Estimates for ideal, clean interfaces

formula; method; work of separation W_sep [J/m2]
KErS2(0001) deposited on chromium triiodide (0001); ML-r²SCAN+rVV10; 0.26
zirconium monogermanide (110) deposited on VRh3(100); ML-r²SCAN+rVV10; 3.94